{"compound": "SrPdIn4", "space_group": "Cmcm", "method": "ML-r²SCAN", "remark": "without LO-TO splitting", "highest Γ-point phonon frequency [1/cm]": 176}
{"compound": "hexagonal Al2 I1 Tb2", "space_group": "P63/mmc", "method": "ML-r²SCAN", "remark": "without LO-TO splitting", "highest Γ-point phonon frequency [1/cm]": 367}